Learned estimates of DFT results for known or invented materials:

At the ML-r2SCAN+rVV10 level, cubic La(111) covered by Pm(0001) (remark: this method failed a lab check) shows a work of separation of 1.89 J m-2.
At the ML-HSE level, Na2CrF4 [P21/c] shows an electronic dielectric constant of 2.04.
According to ML-r2SCAN with HSE06 band edges, interstitial Ga in Ca5ZnO6 [C2/m] (in the growth that favours it most) (remark: further charges may be stable) has a defect formation energy at mid-gap of 2.25 eV.
According to ML-r²SCAN, a (110)-oriented surface of InZnAsO4·H2O [Pna21] (from the bulk band edges) has an ionization potential of 7.03 eV.
At the ML-HSE06, on the structure from r2SCAN level, Al6Ge2Te2O3 [Cm] shows an ε∞ (HSE06) of 7.16.
At the ML-r2SCAN+rVV10 level, Al2GeSb2 [Imm2] shows a lattice contribution to the thermal conductivity at 300 K (directional average, single isotope per element, r2SCAN + BTE) of 34 W/(m·K).
According to ML-r2SCAN+U, AsFO4V [C2/c] has a G-modulus of 51 GPa.
At the ML-r²SCAN level, the PdAs2/Si(110) contact shows a specific interface energy γi of 0.69 J m-2.
At the ML-r2SCAN+rVV10 level, FeB-structured TiSi(110) covered by CuPd(110) (remark: this method failed a lab check) shows a work of separation of 3.46 J m-2.
According to ML-r2SCAN, quasi-harmonic to first order, Ag6Mg3Si2Y2 [Pmma] has a direction-averaged linear expansion coefficient αL(300 K) computed with the r2SCAN functional of 16.6 ppm/K.
According to ML-r2SCAN+rVV10 with HSE06 band edges, ThN(100) on top of ZnIn2O4(110) [Fd-3m] (remark: this method failed a lab check) has an Ec − EF at the interface of -0.41 eV.
At the ML-r2SCAN+rVV10 with HSE06 band edges level, 1L-InSe in contact with ZrSiTe (remark: this method failed a lab check) shows an Ec − EF at the interface of 0.86 eV.